The ML-estimated longitudinal sound velocity of CuGdOSe is close to 4.01 mm/μs.